Estimates for ideal, clean interfaces

estimated r2SCAN+rVV10 run on cubic Pd(110) deposited on GaSe(0001) (P-6m2) (remark: this method failed a lab check: work of separation) finished: interface separation energy = 1.15 J/m^2